Ru₃LaGe₂(10-11) surface [P6/mmm] / ML-r²SCAN / specific surface energy 1.7 J/m2
VRu₂O₆(111) surface [Pc] / ML-r2SCAN+U / specific surface energy 1.4 J/m2
InZnAgS₃(100) surface [C222₁] / ML-r2SCAN+rVV10 / specific surface energy 0.6 J/m2
CuNiFeS₂(210) surface [Pmma] / ML-r²SCAN / specific surface energy 0.6 J/m2
Zn₂Sc₉Y₃Se₆S₄(111) surface [P4/mmm] / ML-r²SCAN / specific surface energy 0.8 J/m2
NiLa₂Sr₇Ba₇Ge₃₀(31-1) surface [Cm] / ML-r²SCAN / specific surface energy 0.6 J/m2
MgHgS₂(01-18) surface [R3m] / ML-r2SCAN+rVV10 / specific surface energy 0.5 J/m2
Mn₂YSi₂(103) surface [I4/mmm] / ML-r²SCAN / specific surface energy 1.5 J/m2
Ti₁₅AlN₁₆(211) surface [Im-3m] / ML-r²SCAN / specific surface energy 2.4 J/m2
SrAg2Ge2 [I4/mmm], (001) surface / ML-r²SCAN / specific surface energy 1.0 J/m2
CdK₂GeTe₄(100) surface [Pca2₁] / ML-r2SCAN+rVV10 / specific surface energy 0.3 J/m2
Sn₃Mg₅Si(0001) surface [P6₃/mcm] / ML-r²SCAN / specific surface energy 0.5 J/m2
PtIr₄La₈(10-1) surface [C2/m] / ML-r²SCAN / specific surface energy 0.7 J/m2
K4CdOF4 [P42/m], (110) surface / ML-r²SCAN / specific surface energy 0.3 J/m2
NiCa₃Ba₃Sb₂(10-10) surface [P-62m] / ML-r²SCAN / specific surface energy 0.5 J/m2
NbNaS₆(22-1) surface [Cc] / ML-r²SCAN / specific surface energy 0.2 J/m2